Mg2Rh3S (P-3m1, trigonal) was studied in ML-DFT (r2SCAN), where its interband ε2 (0.5 eV) equals 39.1.
Within ML-DFT (r2SCAN), Ba2Pd6BiSb (Pmm2) is found to have an interband ε2 (0.5 eV) of 38.6.
Within ML-DFT (r2SCAN), CaPd15In4 (P4/mmm, tetragonal) is found to have an interband ε2 (0.5 eV) of 80.
Within ML-DFT (r2SCAN), LaSi2SnP (P4/nmm, tetragonal) is found to have an interband ε2 (0.5 eV) of 37.2.
Zr6AuMg2 (P-62m, hexagonal) was studied in ML-DFT (r2SCAN), where its interband ε2 (0.5 eV) equals 68.
Sr3Y2Mn2B24C2 (P-3m1, trigonal) was studied in ML-DFT (r2SCAN), where its interband ε2 (0.5 eV) equals 17.6.
Ni2IrTe6 (C2/m, monoclinic) was studied in ML-r2SCAN+rVV10, where its interband ε2 (0.5 eV) equals 53.
Hf5Ni4 (P63/mcm, hexagonal) was studied in ML-DFT (r2SCAN), where its interband ε2 (0.5 eV) equals 89.